| Crystal | Space group | System | Method | Remark | Result |
|---|---|---|---|---|---|
| BiAsTe3 | P21/m | Pb-on-Bi substitution | an ML model of the study of a defect (r²SCAN+rVV10, against HSE06's band edges) | further charges may be stable | E_form (mid-gap Fermi level, growth conditions favoring the defect) 0.13 eV |
| Sb (0001)/1L-SnS | - | - | ML-r²SCAN+rVV10 with HSE06 band edges | this method failed a lab check | barrier height ΦBn 1.09 eV |
| MnTl2I4 | I-42m | (211) surface | ML-r²SCAN+U+rVV10 | - | E_surf 0.20 J m-2 |
| Cu4MgC | F-43m | - | ML-DFT (r2SCAN) | - | electron-phonon resistivity at 300 K 15.1 μΩ·cm |
| MgBAsO5 | P21/c | - | ML-DFT (r2SCAN) | - | shear modulus μ 96 GPa |
| BaHfP2 | I-42d | - | ML-HSEsol | - | static dielectric constant 16.4 |
| amorphous Ge21Zn45In34 | - | - | ML-r²SCAN with HSE06's shift | a learned potential made the glass; this method failed a lab check | estimated band gap energy by the Tauc method 0.94 eV |
| Sn (101) [I41/amd]/SnSe2 (0001) [P-3m1] stack | - | - | ML-r²SCAN+rVV10 with HSE06 band edges | this method failed a lab check | barrier height ΦBn 0.17 eV |